InGeAsO6 (space group P321), interstitial O / ML-hybrid DFT (HSE06) (remark: further charges may be stable) / (+/0) CTL below the CBM 2.2 eV
CuGaS2 (space group I-42d), Mg on Cu's site / ML-r2SCAN with HSE06 band edges (remark: further charges may be stable) / (+/0) CTL below the CBM 0.0 eV
In3Sc6Na9S19 (space group P-1, No. 2), sulfur on the indium site / ML-hybrid DFT (HSE06) (remark: further charges may be stable) / (+/0) CTL below the CBM 1.7 eV
In7GaP8 (space group F-43m), S on P's site / ML-r2SCAN+rVV10 with HSE06 band edges (remark: further charges may be stable) / (+/0) CTL below the CBM 0.0 eV
MgCdSn2As4 (space group I-4), Fe on Sn's site / ML-r2SCAN+rVV10 with HSE06 band edges (remark: further charges may be stable) / (+/0) CTL below the CBM 0.7 eV
CuRb2F4 (space group Pnma, No. 62), iron incorporated on the copper sublattice / ML-r2SCAN with HSE06 band edges (remark: further charges may be stable) / (+/0) CTL below the CBM 2.3 eV
In2Cu2Se3S (space group C2, No. 5), nickel incorporated on the copper sublattice / ML-r2SCAN with HSE06 band edges (remark: further charges may be stable) / (+/0) CTL below the CBM 0.3 eV
Sn2BeMgAs4 (space group I-4, No. 82), aluminum incorporated on the magnesium sublattice / ML-hybrid DFT (HSE06) (remark: further charges may be stable) / (+/0) CTL below the CBM 0.0 eV
La2Pd2O5 (space group P42/m), F on O's site / ML-hybrid DFT (HSE06) (remark: further charges may be stable) / (+/0) CTL below the CBM 0.9 eV
GeSe3 (space group I23, No. 197), germanium on the selenium site / ML-hybrid DFT (HSE06) (remark: further charges may be stable) / (+/0) CTL below the CBM 1.4 eV
potassium hexafluoroarsenate (KAsF6) (space group R-3m, No. 166), chlorine incorporated on the fluorine sublattice / ML-r2SCAN with HSE06 band edges (remark: further charges may be stable) / (+/0) CTL below the CBM 6.2 eV
ZnCd2Se3 (space group Imm2, No. 44), cobalt incorporated on the zinc sublattice / ML-r2SCAN+rVV10 with HSE06 band edges (remark: further charges may be stable) / (+/0) CTL below the CBM 1.8 eV
SnBeAs2 (space group I-42d, No. 122), aluminum incorporated on the beryllium sublattice / ML-hybrid DFT (HSE06) (remark: further charges may be stable) / (+/0) CTL below the CBM 0.0 eV
magnesium scandium selenide (MgSc2Se4) (space group Cmcm, No. 63), selenium on the magnesium site / ML-r2SCAN+rVV10 with HSE06 band edges (remark: further charges may be stable) / (+/0) CTL below the CBM 1.2 eV
NbSrSbO6 (space group P3221, No. 154), manganese incorporated on the niobium sublattice / ML-r2SCAN with HSE06 band edges (remark: further charges may be stable) / (+/0) CTL below the CBM 3.7 eV
BaSnSi3O9 (space group P-6c2), V on Sn's site / ML-hybrid DFT (HSE06) (remark: further charges may be stable) / (+/0) CTL below the CBM 3.8 eV
Cd2TeSe (space group Cm, No. 8), tellurium self-interstitial / ML-r2SCAN+rVV10 with HSE06 band edges (remark: further charges may be stable) / (+/0) CTL below the CBM 1.0 eV
Zn2AlO2N (space group Cmc21), Al on Zn's site / ML-r2SCAN with HSE06 band edges (remark: further charges may be stable) / (+/0) CTL below the CBM 0.0 eV
Cu2CdGeTe2Se2 (space group Fmm2), Sb on Ge's site / ML-hybrid DFT (HSE06) (remark: further charges may be stable) / (+/0) CTL below the CBM 0.1 eV
InBa2GeN (space group P21/m, No. 11), nitrogen on the germanium site / ML-r2SCAN+rVV10 with HSE06 band edges (remark: further charges may be stable) / (+/0) CTL below the CBM 0.0 eV
scandium oxychloride (ScOCl) (space group Pmmn, No. 59), chlorine self-interstitial / ML-r2SCAN+rVV10 with HSE06 band edges (remark: further charges may be stable) / (+/0) CTL below the CBM 4.1 eV
Ge4TeSe3 (space group R3m, No. 160), nitrogen incorporated on the selenium sublattice / ML-r2SCAN+rVV10 with HSE06 band edges (remark: further charges may be stable) / (+/0) CTL below the CBM 0.5 eV
RuP4 (space group P-1), Ni on P's site / ML-r2SCAN with HSE06 band edges (remark: further charges may be stable) / (+/0) CTL below the CBM 1.4 eV